We used a machine-learned model to estimate what the named method would give for every value below; these are not calculations or measurements. Some random noise has been added.

With exchange and correlation described by estimated HSE06, the total binding energy for the vacancy-dopant cluster NZn2V in diamond-cubic Ge (Fd-3m) (remark: all defects neutral) is 3.2 eV.
Estimated r2SCAN predicts the segregation energy for the tungsten interstitial at the interface between Sc5Si3 and Ge(100) (remark: an idealized interface) to be -3.70 eV.
Here the interfacial dopant segregation energy for a single platinum interstitial at an interface site in the YIn3/Si(100) stack (remark: an idealized interface) is given by estimated r2SCAN as -3.4 eV.
With the estimated r2SCAN functional, the dopant segregation energy for interstitial palladium in the interfacial region of Nb3Ge (A15)/Si(100) (remark: an idealized interface) works out to -1.8 eV.
Estimated HSE06 predicts the Eb (neutral defects, positive means attraction) for interstitial Li next to interstitial Ru in diamond cubic Si (Fd-3m) to be 0.99 eV.
Checked the estimated r2SCAN impurity-modified work of separation for the NiAl(110)/TaN(110) (rock salt type) boundary decorated with 2.4e14 carbon atoms per square centimetre (remark: not checked against measurements) and got 3.0 J/m^2.
In the case of Zn(0001) bonded to CrB-structured TaB(111) with boron at 8.6 atoms per nm² in between (remark: this method has passed no lab check, and failed one on pairs that react), the relaxed work of adhesion from estimated r2SCAN+rVV10 is 2.0 J/m^2.
We consider the Au–Sc complex (Au_i–Sc_i) in Si-I, for which the estimated HSE06 pairing energy (neutral defects, > 0 is attractive) is 1.7 eV.
